ML-RPBE gives a (11-21)-oriented NbSiW surface (P6222) a RPBE ΔE_ads(*H) of -0.82 eV.